Machine-learning estimates, not calculations

When the Tl (0001)/BeO (10−10) (wurtzite structure) interface is calculated with ML-predicted r2SCAN+rVV10 (remark: this method failed a lab check: a work of adhesion's change between two substrates), the interface separation energy is 0.5 J/m^2.
When P-6m2 WC (11-20)/Fm-3m NaCl (110) is calculated with ML-predicted r2SCAN+rVV10 (remark: this method failed a lab check: work of separation), the work of separation per unit area is 0.7 J/m^2.
We ran ML-predicted r2SCAN+rVV10 on R-3m Pt2Te3(0001) on Fm-3m CaS(100) (remark: this method failed a lab check: work of separation) and found that its work of separation per unit area is 0.3 J/m^2.
When P63/mmc Os (0001)/P6/mmm LaGa2 (0001) is calculated with ML-predicted r2SCAN+rVV10, the work of separation per unit area is 3.8 J/m^2.